Values estimated by a neural network for real and hypothetical materials (not first-principles results)

At the ML-DFT-HSE06 level, the (31-2) surface of BaCa4O5 in C2/m (from the bulk band edges) shows an IP of 4.52 eV.